Estimated by a model fitted to DFT

formula  symmetry  system  theory  result
monoclinic HfO2  -  nearest-neighbor pair of an extra, interstitial O atom and Y substituting for Hf  ML-HSE06  binding energy of the pair in charge state -3 -0.07 eV
Hf0.5Zr0.5O2 in hafnia's polar orthorhombic form, with Hf and Zr in alternate (001) planes  -  substitutional Br on the O site with the Ca-on-Zr substitution as its nearest neighbour  ML-HSE06  complex binding energy with E_F at the host's own trapped hole's level 1.03 eV
4H-SiC  -  Si_C-Mn_i pair  ML-HSE06  association energy for Si_C(+1) + Mn_i(+2) → Si_C–Mn_i(+3) 1.33 eV
β-Ga2O3  C2/m  Br on the O sublattice paired with a single Cl interstitial at nearest-neighbour distance  surrogate HSE06  complex binding energy for total charge 0 0.71 eV
diamond (C)  -  Al_C-Cr_i pair  estimated HSE06  binding energy with the Fermi level at the valence band's top 2.34 eV
c-BN  -  Fe_i interstitial beside a Ca_B substitution  ML-HSE06  Fermi-level-dependent binding energy at mid-gap 1.46 eV
wurtzite GaN  P63mc  As_Ga substitution next to a Co_i interstitial  ML-HSE06  association energy for As_Ga(+2) + Co_i(+2) → As_Ga–Co_i(+4) -1.83 eV
zinc-blende GaAs  -  complex of a Sc_Ga substitution and a H_i interstitial  ML-HSE06  energy gain upon Sc_Ga(0) + H_i(+1) → Sc_Ga–H_i(+1) 0.25 eV